Surrogate-model predictions

Q: What does surrogate HSE give for vanadium diffusing interstitially in zinc-blende InP (+2 charge state)?
A: The migration barrier is 1.37 eV.

Task: estimate the ML-predicted r²SCAN result for Cu migration by the vacancy mechanism in GaSb (F-43m) (zinc-blende, on Ga's site, paired with a vacancy of Ga, charge +1).
Answer: migration barrier 1.35 eV

Q: What does ML-predicted r²SCAN give for diffusion of Si-site Ta via Si vacancies in 4H-SiC (+1 charge state)?
A: The migration barrier is 5.03 eV.

Task: estimate the ML-r²SCAN result for Te migration by the vacancy mechanism in CoSi2 (Fm-3m) (fluorite-type, on Co's site, paired with a vacancy of Co).
Answer: migration barrier 3.15 eV

Task: estimate the ML-r²SCAN result for diffusion of Zr-site Ba via Zr vacancies in tetragonal ZrO2 (-6 charge state).
Answer: migration barrier 3.16 eV

Task: estimate the estimated HSE result for F diffusing interstitially in zinc-blende ZnS (+1 charge state).
Answer: migration barrier 1.69 eV

Q: What does surrogate r²SCAN give for Re diffusing interstitially in orthorhombic Si2N2O (neutral)?
A: The migration barrier is 0.82 eV.

Q: What does ML-predicted r²SCAN give for Ni migration by the interstitial mechanism in TiO2 (I41/amd) (anatase, charge +3)?
A: The migration barrier is 0.89 eV.

Task: estimate the surrogate HSE result for diffusion of C-site Ru via C vacancies in diamond-cubic C (-2 charge state).
Answer: migration barrier 7.38 eV

Q: What does surrogate r²SCAN give for Mg diffusing interstitially in tetragonal SnO (+2 charge state)?
A: The migration barrier is 0.69 eV.

Task: estimate the ML-predicted r²SCAN result for vanadium diffusing interstitially in rutile SnO2 (+2 charge state).
Answer: migration barrier 1 eV

Q: What does ML-HSE give for diffusion of Ga-site Hf via Ga vacancies in zinc-blende GaP (-2 charge state)?
A: The migration barrier is 2.16 eV.

Q: What does ML-r²SCAN give for W diffusing interstitially in rhombohedral YOF (+6 charge state)?
A: The migration barrier is 2.86 eV.

Q: What does ML-estimated HSE give for diffusion of Se-site I via Se vacancies in zinc-blende ZnSe (+1 charge state)?
A: The migration barrier is 2.4 eV.

Q: What does ML-HSE give for Fe diffusing interstitially in zinc-blende GaAs (+2 charge state)?
A: The migration barrier is 0.63 eV.

Task: estimate the ML-estimated r²SCAN result for Si diffusing interstitially in zinc-blende ZnTe (neutral).
Answer: migration barrier 0.53 eV

Q: What does ML-estimated r²SCAN give for B migration by the interstitial mechanism in YF3 (Pnma) (orthorhombic, charge -1)?
A: The migration barrier is 1.07 eV.

Q: What does surrogate HSE give for Sb migration by the interstitial mechanism in LiTaO3 (R3c) (rhombohedral, charge +1)?
A: The migration barrier is 1.09 eV.

Task: estimate the ML-r²SCAN result for N diffusing interstitially in hcp Co.
Answer: migration barrier 1.19 eV

Q: What does surrogate r²SCAN give for Ni diffusing interstitially in fluorite-type CaF2 (+1 charge state)?
A: The migration barrier is 1.64 eV.

Task: estimate the ML-r²SCAN result for Bi diffusing interstitially in rock-salt MgO (+1 charge state).
Answer: migration barrier 1.07 eV

Q: What does ML-estimated HSE give for Cr diffusing interstitially in garnet Y3Al5O12 (+2 charge state)?
A: The migration barrier is 0.9 eV.

Q: What does ML-r²SCAN give for diffusion of Ni-site Be via Ni vacancies in orthorhombic NiSi?
A: The migration barrier is 2.21 eV.

Q: What does ML-estimated r²SCAN give for Ta diffusing interstitially in hexagonal La2O3 (+2 charge state)?
A: The migration barrier is 1.87 eV.

Q: What does estimated HSE give for Nb diffusing interstitially in θ-Al2O3 (+5 charge state)?
A: The migration barrier is 2.21 eV.

Task: estimate the surrogate r²SCAN result for Cu diffusing interstitially in bixbyite Y2O3 (+2 charge state).
Answer: migration barrier 0.89 eV

Task: estimate the surrogate r²SCAN result for Nb diffusing interstitially in rutile GeO2 (+5 charge state).
Answer: migration barrier 1.54 eV

Task: estimate the ML-estimated HSE result for I diffusing interstitially in bixbyite In2O3 (-1 charge state).
Answer: migration barrier 1.68 eV

Q: What does ML-predicted r²SCAN give for Ru diffusing interstitially in diamond-cubic Ge (neutral)?
A: The migration barrier is 0.71 eV.

Q: What does estimated r²SCAN give for diffusion of N-site Se via N vacancies in zinc-blende BN (+2 charge state)?
A: The migration barrier is 7.04 eV.

Q: What does surrogate r²SCAN give for Ru diffusing interstitially in monoclinic HfO2 (neutral)?
A: The migration barrier is 2.64 eV.

Q: What does estimated r²SCAN give for Re diffusing interstitially in ordered crystalline InGaZnO4 (+1 charge state)?
A: The migration barrier is 1.26 eV.